Surrogate-model predictions

MgCu2-type YNi<sub>2</sub>(110)/trigonal tellurium(10-10) stack | ML-predicted r2SCAN+rVV10 (remark: this method failed a lab check: work of separation) | work of interfacial separation: 2.89 J/m²
P4/mmm BaNb4O6(001) on I4/mmm CaO2(001) | ML-predicted r2SCAN+rVV10 (remark: this method failed a lab check: work of separation) | work of interfacial separation: 1.6 J/m²
Pm-3m ZrIr3(111) on Fd-3m LaMg2(111) | ML-predicted r2SCAN+rVV10 | work of interfacial separation: 3.34 J/m²
Pm-3m PrCd(111) on P6/mmm ScB2(10-11) | ML-predicted r2SCAN+rVV10 | work of interfacial separation: 2.15 J/m²
D0a Cu<sub>3</sub>Al(100)/ζ-Fe2N-type divanadium carbide (010) stack | ML-predicted r2SCAN+rVV10 | work of interfacial separation: 3.7 J/m²
hexagonal yttrium diboride (11-20)/cubic Li<sub>2</sub>AgSb(110) stack | ML-predicted r2SCAN+rVV10 (remark: this method failed a lab check: work of separation) | work of interfacial separation: 1.63 J/m²
body-centered cubic lithium(111)/rhombohedral RbSmSe<sub>2</sub>(0001) stack | ML-predicted r2SCAN+rVV10 (remark: this method failed a lab check: work of separation) | work of interfacial separation: 0.31 J/m²
Pnma AlO2H(100) on Fm-3m LiF(100) | ML-predicted r2SCAN+rVV10 | work of interfacial separation: 0.42 J/m²
hexagonal niobium gallium carbide (0001)/CsCl-type ErMg(100) stack | ML-predicted r2SCAN+rVV10 | work of interfacial separation: 3.21 J/m²
tetragonal Ta<sub>2</sub>Ni(101)/hexagonal LaGa<sub>2</sub>(10-11) stack | ML-predicted r2SCAN+rVV10 | work of interfacial separation: 3.15 J/m²
orthorhombic Nb<sub>3</sub>B<sub>4</sub>(001)/monoclinic neodymium phosphate (010) stack | ML-predicted r2SCAN+rVV10 (remark: this method failed a lab check: work of separation) | work of interfacial separation: 1.47 J/m²
cubic TaIr<sub>3</sub>(111)/tetragonal magnesium fluoride (101) stack | ML-predicted r2SCAN+rVV10 (remark: this method failed a lab check: work of separation) | work of interfacial separation: 1.16 J/m²
monoclinic Ta<sub>2</sub>Se<sub>3</sub>(10-1)/body-centered cubic tantalum(110) stack | ML-predicted r2SCAN+rVV10 | work of interfacial separation: 2.03 J/m²
cubic AuZn(111)/rhombohedral Pd<sub>20</sub>Te<sub>7</sub>(11-20) stack | ML-predicted r2SCAN+rVV10 | work of interfacial separation: 2.46 J/m²
cubic LaRu<sub>2</sub>(111)/tetragonal dihafnium silicide (001) stack | ML-predicted r2SCAN+rVV10 | work of interfacial separation: 3.2 J/m²
rhombohedral thallium antimony telluride (0001)/orthorhombic silver thioarsenate (010) stack | ML-predicted r2SCAN+rVV10 | work of interfacial separation: 0.32 J/m²
Fm-3m Co2MnSi(111) on P4/mmm TiAl(110) | ML-predicted r2SCAN+rVV10 | work of interfacial separation: 4.13 J/m²
Fm-3m Pd(100) on Fm-3m Fe3Al(100) | ML-predicted r2SCAN+rVV10 | work of interfacial separation: 4.34 J/m²
orthorhombic molybdenum digermanide (101)/rosiaite-type lead metaantimonate (10-12) stack | ML-predicted r2SCAN+rVV10 (remark: this method failed a lab check: work of separation) | work of interfacial separation: 1.88 J/m²
tetragonal CoGa<sub>3</sub>(001)/cubic TbHg(111) stack | ML-predicted r2SCAN+rVV10 | work of interfacial separation: 2.73 J/m²
cubic ScPt(110)/rhombohedral neodymium aluminate (10-14) stack | ML-predicted r2SCAN+rVV10 (remark: this method failed a lab check: work of separation) | work of interfacial separation: 1.73 J/m²
Fm-3m Mg2Sn(111) on P-3m1 Mg3Sb2(0001) | ML-predicted r2SCAN+rVV10 | work of interfacial separation: 1.39 J/m²
orthorhombic YGe(010)/hexagonal magnesium telluride (10-10) stack | ML-predicted r2SCAN+rVV10 (remark: this method failed a lab check: work of separation) | work of interfacial separation: 0.91 J/m²
B2 TmTl(100)/α-B<sub>6</sub>O(01-12) stack | ML-predicted r2SCAN+rVV10 (remark: this method failed a lab check: work of separation) | work of interfacial separation: 3.86 J/m²
P63/mmc MoS2(0001) on Pm-3m SrZrO3(110) | ML-predicted r2SCAN+rVV10 | work of interfacial separation: 0.38 J/m²
Im-3m Cr(100) on P-3m1 ZrTe2(0001) | ML-predicted r2SCAN+rVV10 | work of interfacial separation: 1.04 J/m²
F-43m ZnTe(100) on R-3c LaAlO3(01-12) | ML-predicted r2SCAN+rVV10 | work of interfacial separation: 0.85 J/m²
Pm-3m ZrIr3(100) on Cmcm TiSi2(001) | ML-predicted r2SCAN+rVV10 | work of interfacial separation: 5.11 J/m²
rhombohedral copper gallium oxide (01-12)/B1 magnesium oxide (100) stack | ML-predicted r2SCAN+rVV10 | work of interfacial separation: 1.51 J/m²
P63/mmc Co(10-10) on P-4m2 Ga2AsP(001) [zincblende (100)] | ML-predicted r2SCAN+rVV10 (remark: this method failed a lab check: work of separation) | work of interfacial separation: 2.24 J/m²
cubic potassium hexachloroplatinate (111)/tetragonal lutetium phosphate (100) stack | ML-predicted r2SCAN+rVV10 | work of interfacial separation: 0.62 J/m²
hexagonal Ta<sub>3</sub>AlC<sub>2</sub>(0001)/hexagonal PtSb(10-10) stack | ML-predicted r2SCAN+rVV10 | work of interfacial separation: 3.07 J/m²